# Machine-learning estimates (not simulated directly)

[ML-r2SCAN with HSE06's shift] a-Sb6Se88Sn6 (remark: a learned potential made the glass; this method failed a lab check): predicted Tauc gap = 1.29 eV
[ML-r2SCAN with HSE06's shift] a-As25S33Sb10Se32 (remark: a learned potential made the glass; this method failed a lab check): predicted Tauc gap = 1.69 eV
[ML-r2SCAN with HSE06's shift] amorphous Fe74Sr26 oxide (remark: a learned potential made the glass; this method failed a lab check): predicted Tauc gap = 4.07 eV
[ML-r2SCAN with HSE06's shift] amorphous Ge64La19Ca17 oxide (remark: a learned potential made the glass; this method failed a lab check): predicted Tauc gap = 4.83 eV
[ML-r2SCAN with HSE06's shift] a-As15S39Te46 (remark: a learned potential made the glass; this method failed a lab check): predicted Tauc gap = 0.80 eV
[ML-r2SCAN with HSE06's shift] a-B0.36Ge0.32Si0.21P0.11O1.875 (remark: a learned potential made the glass; this method failed a lab check): predicted Tauc gap = 5.90 eV
[ML-r2SCAN with HSE06's shift] amorphous Ag21As16Se63 (remark: a learned potential made the glass; this method failed a lab check): predicted Tauc gap = 0.89 eV
[ML-r2SCAN with HSE06's shift] amorphous S9Ge91 (remark: a learned potential made the glass; this method failed a lab check): predicted Tauc gap = 0.40 eV
[ML-r2SCAN with HSE06's shift] a-S19Se35Si13Te33 (remark: a learned potential made the glass; this method failed a lab check): predicted Tauc gap = 0.93 eV
[ML-r2SCAN with HSE06's shift] a-Al0.52La0.35Zr0.13O1.565 (remark: a learned potential made the glass; this method failed a lab check): predicted Tauc gap = 5.65 eV
[ML-r2SCAN with HSE06's shift] a-HfAlOxNy (Hf:Al = 83:17, O:N = 84:16) (remark: a learned potential made the glass; this method failed a lab check): predicted Tauc gap = 4.19 eV
[ML-r2SCAN with HSE06's shift] a-La0.39Si0.35Al0.17Zr0.09O1.72 (remark: a learned potential made the glass; this method failed a lab check): predicted Tauc gap = 5.96 eV
[ML-r2SCAN with HSE06's shift] a-Si0.5Ge0.39Y0.11O1.945 (remark: a learned potential made the glass; this method failed a lab check): predicted Tauc gap = 5.56 eV
[ML-r2SCAN with HSE06's shift] a-AlBSiOxNy (Al:B:Si = 46:34:20, O:N = 60:40) (remark: a learned potential made the glass; this method failed a lab check): predicted Tauc gap = 5.16 eV
[ML-r2SCAN with HSE06's shift] a-AlHfSrOxNy (Al:Hf:Sr = 82:15:3, O:N = 61:39) (remark: a learned potential made the glass; this method failed a lab check): predicted Tauc gap = 4.26 eV
[ML-r2SCAN with HSE06's shift] a-As30Ge23Te47 (remark: a learned potential made the glass; this method failed a lab check): predicted Tauc gap = 0.63 eV